A fitted model's guesses

[ML-r²SCAN] RhPb2 on GaP(001): γ_int = 0.70 J/m^2
[ML-r²SCAN] AlGaN2(0001) contacted by RuB2: γ_int = 1.86 J/m^2
[ML-r²SCAN] CdS(0001) contacted by Ta2AlC: γ_int = -0.45 J/m^2
[ML-r²SCAN] Si(001) contacted by PtBi2: γ_int = 0.48 J/m^2
[ML-r²SCAN] In2AsP(001) contacted by Er3Si5: γ_int = 0.00 J/m^2
[ML-r²SCAN] ScGa on diamond(001): γ_int = 2.95 J/m^2
[ML-r²SCAN] GaN(000-1) contacted by NbPt2: γ_int = 1.87 J/m^2
[ML-r²SCAN] Ga2AsP(001) contacted by Hf2Ga3: γ_int = 0.70 J/m^2